Surrogate-model predictions

Within ML-HSE06, Li on Hf's site next to interstitial Cu in ferroelectric orthorhombic HfO2 (remark: shallow levels aren't counted) is found to have a thermodynamic charge transition level (-1/-2) from the valence band of 3.22 eV. Pt replacing a C atom beside an Al atom occupying a Si site in beta-SiC was studied in ML-estimated HSE06, where its binding energy (positive if they attract) (Al_Si(-1) + Pt_C(+1) → Al_Si–Pt_C(0)) equals 1.14 eV. Within ML-predicted HSE06, the Fe interstitial as a nearest neighbour of a single Ag atom replacing In in bixbyite In2O3 (remark: shallow levels aren't counted) is found to have a thermodynamic +1/0 level above the valence band of 1.64 eV. Within ML-predicted HSE06, Cd on the Ga sublattice and interstitial Cr on neighbouring sites in β-Ga2O3 is found to have a neutral complex dissociation energy of 3.56 eV.